| crystal | space group | method | energy offset of the next same-spin conduction band [eV] |
|---|---|---|---|
| Ba₂Np₂SiC₃N₁₀ | C222 | ML-r²SCAN | 0.03 |
| Ag2PdRuF8 | P-1 | ML-r²SCAN | 0.05 |
| CaFeSi₂O₇ | C2 | ML-r2SCAN+U | 2.24 |
| Ta₂V₃Cr₆Te₉O₄₅ | Cc | ML-r2SCAN+U | 0.07 |
| Li₂OsCl₄F₂ | C2/m | ML-r2SCAN+rVV10 | 0.05 |
| Ba2Bi2CuCaF14 | P-1 | ML-r²SCAN | 1.29 |
| MnSnI₄ | P2/m | ML-r2SCAN+U+rVV10 | 0.16 |
| CsPbCoO₃ | P1̄ | ML-r2SCAN+U | 0.03 |
| Mn₂Nb(PO₄)₃ | P3̄m1 | ML-r2SCAN+U | 0.03 |
| Sr4Mn3O10 | Cmce | ML-r2SCAN+U | 0.00 |
| CuCrAgO₆ | P4₂nm | ML-r2SCAN+U | 0.04 |
| La2Mn2NbVCl18 | P-1 | ML-r2SCAN+U+rVV10 | 0.14 |
| InCo₂F₉ | C2 | ML-r2SCAN+U | 0.03 |
| K₃USn₂S₆ | C2/m | ML-r2SCAN+rVV10 | 0.00 |
| AgCr₂PaO₈ | I4̄m2 | ML-r²SCAN | 0.08 |
| Cu₄OF₅ | P2/c | ML-r2SCAN+U | 0.02 |
| Mn₈FeW₂O₁₂ | I4̄m2 | ML-r2SCAN+U | 0.47 |
| BaRuF7 | P21/c | ML-r2SCAN+U | 0.00 |
| K₂Fe(SiO₃)(PO₄) | P2₁/m | ML-r2SCAN+U | 0.01 |
| Ca₂Tb₂Cu₂Ti₂O₁₁ | P4/mmm | ML-r²SCAN | 0.01 |
| Nb₂CrIn₂GaO₁₂ | Pc | ML-r2SCAN+U | 0.03 |
| Na₃Zn₂OsO₆ | C2/m | ML-r²SCAN | 0.06 |
| Cs₂CeSbSe₄ | P2/m | ML-r2SCAN+rVV10 | 0.28 |
| FeSn2V3(TeO4)6 | P1 | ML-r2SCAN+U | 0.04 |